ML estimates for known or invented materials.

Crystal & Symmetry & Method & Plasma frequency [eV] \\
\hline
BeNi5Sb2 & Immm, no. 71 & ML-DFT-r2SCAN & 4.15 \\